Surrogate-model predictions

According to estimated r2SCAN+rVV10, the tetragonal Ba2ZnN2 (101)/cubic InSb (100) interface has a work of interfacial separation of 1.1 J m⁻².

At the estimated r2SCAN+rVV10 level, Fm-3m Ir(111) on Pm-3n Nb3Au(100) shows a work of interfacial separation of 5.2 J m⁻².

According to estimated r2SCAN+rVV10, the full-Heusler Co2FeAl (110)/anti-ThCr2Si2-type La2BiO2 (101) interface has a work of interfacial separation of 1.8 J m⁻².

According to estimated r2SCAN+rVV10, Fd-3m LaRu2(100) on Pnma ZrPtGe(100) has a work of interfacial separation of 3.7 J m⁻².

At the estimated r2SCAN+rVV10 level, the hexagonal Ti2InN (0001)/tetragonal Zr3Ge (100) interface shows a work of interfacial separation of 3.6 J m⁻².

At the estimated r2SCAN+rVV10 level, the cubic HfC (100)/hexagonal MoP (10-11) interface shows a work of interfacial separation of 2.7 J m⁻².

According to estimated r2SCAN+rVV10, the monoclinic Pt6Si5 (001)/hexagonal YSi2 (11-20) interface has a work of interfacial separation of 2.6 J m⁻².

According to estimated r2SCAN+rVV10, P4/mbm YB4(110) on Fm-3m LaH2(111) has a work of interfacial separation of 3.2 J m⁻².

According to estimated r2SCAN+rVV10, the cubic Ir (110)/rhombohedral TlBiTe2 (10-14) interface (remark: this method failed a lab check: work of separation) has a work of interfacial separation of 2.6 J m⁻².

At the estimated r2SCAN+rVV10 level, the trigonal CaMg2N2 (10-11)/trigonal Ag2BaS2 (10-11) interface shows a work of interfacial separation of 0.7 J m⁻².

At the estimated r2SCAN+rVV10 level, the B2 LiTl (110)/orthorhombic Pb3O4 (100) interface (remark: this method failed a lab check: work of separation) shows a work of interfacial separation of 1.8 J m⁻².

At the estimated r2SCAN+rVV10 level, the cubic ZnTe (110)/orthorhombic Sc2Se3 (001) interface shows a work of interfacial separation of 0.3 J m⁻².

According to estimated r2SCAN+rVV10, the cubic YB12 (110)/orthorhombic HfSi2 (010) interface has a work of interfacial separation of 3.5 J m⁻².

At the estimated r2SCAN+rVV10 level, the orthorhombic IrGe (011)/cubic TiN (100) interface shows a work of interfacial separation of 1.6 J m⁻².

At the estimated r2SCAN+rVV10 level, the trigonal Sb2Te (0001)/trigonal CaCd2As2 (0001) interface (remark: this method failed a lab check: work of separation) shows a work of interfacial separation of 0.6 J m⁻².

According to estimated r2SCAN+rVV10, Pm-3m CoAl(110) on P4/mmm PdHg(101) has a work of interfacial separation of 2.6 J m⁻².